formula; symmetry; system; method; remark; result
amorphous SiO2/HfO2 with an oxide layer of 75% Li and 25% Te; -; -; ML-r2SCAN; "a learned potential made the glass; this method failed a lab check; the HfO2 is largely crystalline"; gate threshold voltage shift -0.94 V
trigonal Al8YCa3; P3m1; (11-20)-oriented surface; ML-r2SCAN; -; γ_surf 1.1 J/m²
MgHfSb2O8; Immm; (001) surface; ML-r2SCAN; -; γ_surf 1.3 J/m²
cubic GeTe(110) covered by Na(110); -; -; ML-r²SCAN+rVV10; this method failed a lab check; W_sep 0.9 J/m²
amorphous Al0.72Si0.22B0.06O0.481N0.753; -; -; ML-r²SCAN with HSE06's shift; "a learned potential made the glass; this method failed a lab check"; predicted Tauc band gap 4.5 eV
cubic TaN(100) covered by NiSb2(101), lattice match 2; -; -; ML-r²SCAN+rVV10; this method failed a lab check; W_sep 1.5 J/m²
junction between KNbO3 and PbSnO3 on a (001) KTa0.5Nb0.5O3 substrate; -; -; an ML model of a dielectric-dependent hybrid + spin-orbit coupling; this method failed a lab check; ΔEc (PbSnO3 relative to KNbO3) 0.7 eV
amorphous Ge14Te82Se4; -; -; ML-r²SCAN with HSE06's shift; "a learned potential made the glass; this method failed a lab check"; predicted Tauc band gap 0.6 eV
orthorhombic NiFeGd; Imma; -; ML-r2SCAN; -; incompressibility 105 GPa
Ni3Sb contact on SiGe(100); -; -; ML-r²SCAN with HSE06 band edges; this method failed a lab check; Ec − EF at the interface 0.7 eV
orthorhombic Nd2FeCoSi3Sn3; Pmmn; -; ML-r2SCAN; -; formation energy per atom -0.4 eV per atom
orthorhombic WY3O7; Cmcm; (010)-oriented surface, from the bulk band edges; ML-HSE06; -; ionization energy 4.4 eV
CaZrCo4Mo6P7; P4/mmm; -; ML-r2SCAN; -; unscreened plasma frequency 2.7 eV
rhombohedral CuK4SbTe; R3m; -; ML-r²SCAN+rVV10; -; predicted Eg 1.3 eV
junction between GaSb0.3125As0.6875 and GaSb0.0625As0.9375 on a (001) GaAs substrate; -; -; ML-HSE06 + spin-orbit coupling; this method failed a lab check; ΔEv (GaAs0.6875Sb0.3125 relative to GaAs0.9375Sb0.0625) 0.4 eV
Pb(110)–monolayer PdSe2 interface; -; -; ML-r²SCAN+rVV10; -; unrelaxed W_sep 0.5 J/m²
orthorhombic ZnLaBaTe3; Pnma; -; ML-HSE06; -; predicted Eg 0.0 eV
MoAlN4; P6/mmm; -; ML-r2SCAN; -; incompressibility 264 GPa
tetragonal AlZr5; I4/m; -; ML-r2SCAN; -; incompressibility 95 GPa
largely disordered ZrBa on amorphous Al2O3; -; -; ML-r2SCAN; "a learned potential made the glass; this method failed a lab check"; WF_eff 3.1 eV
tetragonal GeCS4; I-4; neutral point defect V_C, at the C-rich extreme; ML-r2SCAN; -; formation energy 1.2 eV
IrO2(110)–monolayer Bi2Te3 interface; -; -; ML-r²SCAN+rVV10; -; unrelaxed W_sep 1.4 J/m²
orthorhombic PbAcGe; Cmcm; -; ML-r2SCAN; -; incompressibility 50 GPa
trigonal K4P2S6; P-3m1; point defect Br_S; ML-r²SCAN with HSE06 band edges; further charges may be stable; transition level ε(0/+1) measured from the VBM 1.8 eV